Surrogate-model predictions

Within estimated r2SCAN, migration of interstitial W in Al2O3 [R-3c] (corundum, charge +4) is found to have an activation energy for migration of 3.68 eV.